Surrogate-model predictions

Q: What does ML-predicted HSE06 give for Si on C's site next to W on Si's site in 4H-SiC [P63mc]?
A: The association energy for Fermi level at the conduction band minimum (positive if bound) is 0.82 eV.

Task: estimate the estimated HSE06 result for chlorine at the nitrogen position next to a lithium interstitial in GaN (remark: shallow levels aren't counted).
Answer: transition level (+1/+3) below Ec 0.69 eV

Task: estimate the ML-r2SCAN result for interstitial molybdenum diffusion in rhombohedral LaAlO3 (q = +3).
Answer: migration barrier 2.29 eV

Task: estimate the ML-estimated HSE06 result for potassium at the gallium position next to a copper interstitial in monoclinic Ga2O3 (remark: shallow levels aren't counted).
Answer: acceptor level (-1/0) above Ev 2.7 eV

Task: estimate the ML-predicted r2SCAN result for selenium-vacancy-assisted migration of selenium-site tellurium in ZnSe (q = 0).
Answer: migration barrier 2.39 eV

Task: estimate the estimated HSE06 result for tantalum at the hafnium position next to zinc at the hafnium position in hafnon (HfSiO4).
Answer: association energy for (Ta_Hf–Zn_Hf)′′′ from Ta_Hf′ + Zn_Hf′′ (positive if bound) -0.43 eV

Task: estimate the ML-predicted HSE06 result for rhenium at the zinc position next to silicon at the zinc position in sphalerite (ZnS).
Answer: association energy for (Re_Zn–Si_Zn)^{••} from Re_Zn^{×} + Si_Zn^{••} (positive if bound) 0.22 eV

Task: estimate the ML-estimated r2SCAN result for interstitial nitrogen diffusion in cuprite Cu2O (q = -1).
Answer: migration barrier 0.9 eV

Task: estimate the surrogate r2SCAN result for Pd migration by the interstitial mechanism in SnO2 [P42/mnm] (rutile, charge +1).
Answer: migration barrier 0.34 eV

Task: estimate the surrogate HSE06 result for aluminum at the silicon position next to beryllium at the silicon position in Si2N2O [Cmc21].
Answer: association energy for (Al_Si–Be_Si)′′′ from Al_Si′ + Be_Si′′ (positive if bound) -1.52 eV

Task: estimate the ML-predicted r2SCAN result for Pd migration by the interstitial mechanism in ZrO2 [P21/c] (monoclinic, charge +1).
Answer: migration barrier 2.71 eV

Q: What does surrogate HSE06 give for germanium at the titanium position next to sodium at the titanium position in anatase TiO2?
A: The association energy for (Ge_Ti–Na_Ti)′′′ from Ge_Ti^{×} + Na_Ti′′′ (positive if bound) is 0.12 eV.